Estimates for ideal, clean interfaces

Within ML-estimated r²SCAN+rVV10, the Hf(0001)/Ta2Ni(110) interface is found to have a work of separation of 4.6 J/m².
the cubic C(100)/LiZnN(110) interface was studied in ML-estimated r²SCAN+rVV10, where its work of separation equals 2.5 J/m².
Within ML-estimated r²SCAN+rVV10, the Mo5Ge3(100)/Au(111) interface is found to have a work of separation of 2.3 J/m².
the Nb4O5(100)/RbSmSe2(10-14) interface was studied in ML-estimated r²SCAN+rVV10 (remark: this method failed a lab check: work of separation), where its work of separation equals 1.5 J/m².
Fm-3m Co(111) on P21212 Pd7Se4(010) was studied in ML-estimated r²SCAN+rVV10, where its work of separation equals 2.7 J/m².
Within ML-estimated r²SCAN+rVV10, the NbGe2(10-10)/Ba2ZnAs2(110) interface (remark: this method failed a lab check: work of separation) is found to have a work of separation of 1.3 J/m².
Within ML-estimated r²SCAN+rVV10, the Fe(100)/BaAg5(0001) interface is found to have a work of separation of 2 J/m².
Within ML-estimated r²SCAN+rVV10, the AlB2-type YSi2(10-10)/hexagonal ZnS(10-10) interface (remark: this method failed a lab check: work of separation) is found to have a work of separation of 0.7 J/m².
Within ML-estimated r²SCAN+rVV10, the Ag3PSe4(010)/trigonal La2O3(0001) interface is found to have a work of separation of 0.7 J/m².
Within ML-estimated r²SCAN+rVV10, the CoAl(111)/TiSi2(010) (Cmcm) interface is found to have a work of separation of 4.9 J/m².
Within ML-estimated r²SCAN+rVV10, the Cu(111)/Gd2BiO2(001) interface is found to have a work of separation of 2.5 J/m².
Within ML-estimated r²SCAN+rVV10, P63/mmc Zr2InN(0001) on Cmcm Ta3N5(110) (remark: this method failed a lab check: work of separation) is found to have a work of separation of 3.6 J/m².
the MoB(001)/cubic CuI(100) interface was studied in ML-estimated r²SCAN+rVV10 (remark: this method failed a lab check: work of separation), where its work of separation equals 1 J/m².
the Ba2NF(0001)/Th2N2Te(101) interface was studied in ML-estimated r²SCAN+rVV10, where its work of separation equals 0.8 J/m².
the Mo3Ga(100)/Ti2Se(100) interface was studied in ML-estimated r²SCAN+rVV10, where its work of separation equals 3.6 J/m².
Within ML-estimated r²SCAN+rVV10, a film of Ti(0001) on rock salt-structured KBr(001) (remark: this method failed a lab check: a work of adhesion's change between two substrates) is found to have a work of separation of 0.6 J/m².
Within ML-estimated r²SCAN+rVV10, the BaAg2(121)/trigonal GeO2(10-10) interface (remark: this method failed a lab check: work of separation) is found to have a work of separation of 2.2 J/m².
Within ML-estimated r²SCAN+rVV10, the α-W(100)/LiO(0001) interface (remark: this method failed a lab check: work of separation) is found to have a work of separation of 6.4 J/m².
Within ML-estimated r²SCAN+rVV10, the TaS3(10-2)/TmIn3(100) interface is found to have a work of separation of 1.5 J/m².
the Cu2CdGeSe4(001)/Sr2ZnN2(001) interface was studied in ML-estimated r²SCAN+rVV10, where its work of separation equals 0.8 J/m².
the CaMg2As2(10-11)/RbYS2(10-14) interface was studied in ML-estimated r²SCAN+rVV10, where its work of separation equals 0.7 J/m².
the Ti2GaN(10-10)/Cu2CdSnTe4(101) interface was studied in ML-estimated r²SCAN+rVV10 (remark: this method failed a lab check: work of separation), where its work of separation equals 1.5 J/m².
the HfN(100)/Sb2Te(0001) interface was studied in ML-estimated r²SCAN+rVV10, where its work of separation equals 1.1 J/m².
Within ML-estimated r²SCAN+rVV10, Fm-3m Ag(110) on Fd-3m Bi2Ir2O7(110) is found to have a work of separation of 1.5 J/m².